Learned estimates of DFT results for materials that may not exist:

Within ML-r2SCAN+rVV10, the (110) surface of LiNY<sub>3</sub> (Pm-3m) is found to have an E<sub>surf</sub> of 1.19 J m⁻².
The (001) surface of Cd<sub>11</sub>Se<sub>8</sub>Te<sub>4</sub>Tl (P1) was studied in ML-DFT-r2SCAN, where its E<sub>surf</sub> equals 0.32 J m⁻².
Within ML-r2SCAN+rVV10, the (001) surface of Bi<sub>2</sub>S<sub>6</sub>SnZr (P2<sub>1</sub>/m) is found to have an E<sub>surf</sub> of 0.22 J m⁻².
The (01-15) surface of La<sub>2</sub>Si<sub>3</sub>V (R-3m) was studied in ML-DFT-r2SCAN, where its E<sub>surf</sub> equals 1.11 J m⁻².
The (010) surface of AlNi<sub>4</sub> (Cm) was studied in ML-r2SCAN+rVV10, where its E<sub>surf</sub> equals 2.67 J m⁻².
The (101) surface of KPS<sub>4</sub>Sn (P2<sub>1</sub>) was studied in ML-r2SCAN+rVV10, where its E<sub>surf</sub> equals 0.23 J m⁻².
Within ML-r2SCAN+rVV10, the (101) surface of AuHf<sub>2</sub>La<sub>3</sub>STe<sub>6</sub> (Pnma) is found to have an E<sub>surf</sub> of 0.71 J m⁻².
The (101) surface of BBaO<sub>4</sub>Zn (I4mm) was studied in ML-DFT-r2SCAN, where its E<sub>surf</sub> equals 0.52 J m⁻².
Within ML-DFT-r2SCAN, the (100) surface of AgMg<sub>2</sub>Te<sub>4</sub>Tl (I-42m) is found to have an E<sub>surf</sub> of 0.36 J m⁻².
The (31-1) surface of Li<sub>3</sub>Mn<sub>3</sub>Sb<sub>2</sub> (Cm) was studied in ML-DFT-r2SCAN, where its E<sub>surf</sub> equals 0.63 J m⁻².
Within ML-DFT-r2SCAN, the (130) surface of Ba<sub>3</sub>Mn<sub>4</sub>ZnZr<sub>4</sub> (Cmcm) is found to have an E<sub>surf</sub> of 0.73 J m⁻².
Within ML-DFT-r2SCAN, the (101) surface of LaNiRu (Imma) is found to have an E<sub>surf</sub> of 1.28 J m⁻².